Output of a DFT surrogate for real and hypothetical materials (not first-principles results):

We ran ML-r2SCAN shifted to the HSE06 gap on Sn₈CaBa₁₅O₃₂ (Cm) and found that its ideal solar conversion efficiency of a 0.5 micron thick PV cell without phonon-assisted absorption is 0 %.

When HgAg₂GeTeS₃ (Cm) is calculated with ML-r2SCAN shifted to the HSE06 gap, the ideal solar conversion efficiency of a 0.5 micron thick PV cell without phonon-assisted absorption is 25 %.

We ran ML-r2SCAN+U shifted to the HSE06 gap on Au₂FeCaBa₂F₁₄ (C2/c) and found that its ideal solar conversion efficiency of a 0.5 micron thick PV cell without phonon-assisted absorption is 5 %.

When BiK₃F₆ (P2₁/c) is calculated with ML-r2SCAN+rVV10 shifted to the HSE06 gap, the ideal solar conversion efficiency of a 0.5 micron thick PV cell without phonon-assisted absorption is 0 %.

When InZn₂CuS₄ (R3̄) is calculated with ML-r2SCAN+rVV10 shifted to the HSE06 gap, the ideal solar conversion efficiency of a 0.5 micron thick PV cell without phonon-assisted absorption is 22 %.

When Zn₂CuYTe₄ (R3m) is calculated with ML-r2SCAN shifted to the HSE06 gap, the ideal solar conversion efficiency of a 0.5 micron thick PV cell without phonon-assisted absorption is 14 %.

We ran ML-r2SCAN shifted to the HSE06 gap+SOC on Tl₇Sr₂Na₂TeBr₁₇ (P3m1) and found that its ideal solar conversion efficiency of a 0.5 micron thick PV cell without phonon-assisted absorption is 15 %.

When RbMg3Ti2InO9 (P-1) is calculated with ML-r2SCAN shifted to the HSE06 gap, the ideal solar conversion efficiency of a 0.5 micron thick PV cell without phonon-assisted absorption is 0 %.

We ran ML-r2SCAN shifted to the HSE06 gap on WTaKO₆ (C2) and found that its ideal solar conversion efficiency of a 0.5 micron thick PV cell without phonon-assisted absorption is 0 %.

We ran ML-r2SCAN+rVV10 shifted to the HSE06 gap on TiLiNaCl₆ (R3̄) and found that its ideal solar conversion efficiency of a 0.5 micron thick PV cell without phonon-assisted absorption is 2 %.

We ran ML-r2SCAN+U+rVV10 shifted to the HSE06 gap on CdSrTl₂Cl₆ (R3̄) and found that its ideal solar conversion efficiency of a 0.5 micron thick PV cell without phonon-assisted absorption is 0 %.

When Cd₂Ge₂Te₃P (C2) is calculated with ML-r2SCAN+rVV10 shifted to the HSE06 gap, the ideal solar conversion efficiency of a 0.5 micron thick PV cell without phonon-assisted absorption is 19 %.

We ran ML-r2SCAN+U shifted to the HSE06 gap on VSe₂N₆ (P4cc) and found that its ideal solar conversion efficiency of a 0.5 micron thick PV cell without phonon-assisted absorption is 12 %.

When Ag₄CoScF₁₀ (I4/mcm) is calculated with ML-r2SCAN shifted to the HSE06 gap, the ideal solar conversion efficiency of a 0.5 micron thick PV cell without phonon-assisted absorption is 21 %.

We ran ML-r2SCAN shifted to the HSE06 gap on PuCe₃Na₄O₁₂ (P1) and found that its ideal solar conversion efficiency of a 0.5 micron thick PV cell without phonon-assisted absorption is 4 %.

When MnNd₂Sr₆Se₂O₉ (Pmm2) is calculated with ML-r2SCAN shifted to the HSE06 gap, the ideal solar conversion efficiency of a 0.5 micron thick PV cell without phonon-assisted absorption is 13 %.

We ran ML-r2SCAN+rVV10 shifted to the HSE06 gap on Mo₁₂H₈N₂I₂F₄ (P1̄) and found that its ideal solar conversion efficiency of a 0.5 micron thick PV cell without phonon-assisted absorption is 19 %.

We ran ML-r2SCAN shifted to the HSE06 gap on Sn₃Cu₂N₃H₃I₂ (Cmc2₁) and found that its ideal solar conversion efficiency of a 0.5 micron thick PV cell without phonon-assisted absorption is 23 %.

When Zn₃MgKP₃ (Pmm2) is calculated with ML-r2SCAN shifted to the HSE06 gap, the ideal solar conversion efficiency of a 0.5 micron thick PV cell without phonon-assisted absorption is 14 %.

When HgNaRbSe₂ (Cmme) is calculated with ML-r2SCAN+rVV10 shifted to the HSE06 gap, the ideal solar conversion efficiency of a 0.5 micron thick PV cell without phonon-assisted absorption is 3 %.

We ran ML-r2SCAN+rVV10 shifted to the HSE06 gap on dipotassium hexachlororhenate (Fm3̄m) and found that its ideal solar conversion efficiency of a 0.5 micron thick PV cell without phonon-assisted absorption is 2 %.

When CsNF₆ (I4₁) is calculated with ML-r2SCAN shifted to the HSE06 gap, the ideal solar conversion efficiency of a 0.5 micron thick PV cell without phonon-assisted absorption is 0 %.

When C₁₂H₃₄N₂Nd₂O₂₆As₄ (P1̄) is calculated with ML-r2SCAN+rVV10 shifted to the HSE06 gap, the ideal solar conversion efficiency of a 0.5 micron thick PV cell without phonon-assisted absorption is 0 %.

We ran ML-r2SCAN shifted to the HSE06 gap on CsZnBaF₆ (C2) and found that its ideal solar conversion efficiency of a 0.5 micron thick PV cell without phonon-assisted absorption is 17 %.

We ran ML-r2SCAN shifted to the HSE06 gap on Zn8Se7S (F-43m) and found that its ideal solar conversion efficiency of a 0.5 micron thick PV cell without phonon-assisted absorption is 13 %.

When C11H18AuNO5 (P21) is calculated with ML-r2SCAN+rVV10 shifted to the HSE06 gap, the ideal solar conversion efficiency of a 0.5 micron thick PV cell without phonon-assisted absorption is 0 %.

We ran ML-r2SCAN+rVV10 shifted to the HSE06 gap on C₁₁H₁₃O₅ (P1̄) and found that its ideal solar conversion efficiency of a 0.5 micron thick PV cell without phonon-assisted absorption is 1 %.

When Ti3B5H5N5O8 (P-1) is calculated with ML-r2SCAN+rVV10 shifted to the HSE06 gap, the ideal solar conversion efficiency of a 0.5 micron thick PV cell without phonon-assisted absorption is 6 %.

We ran ML-r2SCAN shifted to the HSE06 gap on ScAgCaS₃ (Cmcm) and found that its ideal solar conversion efficiency of a 0.5 micron thick PV cell without phonon-assisted absorption is 11 %.

We ran ML-r2SCAN shifted to the HSE06 gap on IrCs₄SbO₆ (C2) and found that its ideal solar conversion efficiency of a 0.5 micron thick PV cell without phonon-assisted absorption is 4 %.

We ran ML-r2SCAN+rVV10 shifted to the HSE06 gap on BiTlSr₃K₂Sb₂ (P3m1) and found that its ideal solar conversion efficiency of a 0.5 micron thick PV cell without phonon-assisted absorption is 18 %.

When Ga₃Ba₃SbSi₂O₁₄ (P321) is calculated with ML-r2SCAN shifted to the HSE06 gap, the ideal solar conversion efficiency of a 0.5 micron thick PV cell without phonon-assisted absorption is 0 %.